formula	symmetry	case	method	remark	result
Br$_{5}$Sn$_{2}$Tl	#33	(010)-oriented surface, from the bulk band edges	ML-r²SCAN+rVV10	-	IP 6.2 eV
Be$_{4}$CMo$_{2}$N$_{4}$	#186	C$_{i}$ diffusion, ion charge: 3, path: the easiest	ML-HSE06 on a learned potential's paths	-	activation energy for migration 1.0 eV
TiMoTc	Cmcm	(011) surface	ML-r2SCAN	-	workfunction 3.8 eV
film of niobium dihydride on zinc oxide (0001)	-	-	ML-r²SCAN with HSE06 band edges	this method failed a lab check	electron injection barrier -0.1 eV
monolayer WSi2N4 on TiSe2	-	-	ML-r²SCAN+rVV10 with HSE06 band edges	this method failed a lab check	electron injection barrier 2.3 eV
film of TaNi$_{2}$ on SiGe(001)	-	-	ML-r2SCAN	-	interface energy 0.4 J/m2
Cu$_{3}$S$_{2}$Tl$_{2}$	#166	(0001)-oriented surface	ML-RPBE	-	surface formation energy 0.0 J/m2
amorphous P$_{24}$Sb$_{5}$Te$_{71}$	-	-	ML-r²SCAN+rVV10	a learned potential made the glass	tensile modulus 20 GPa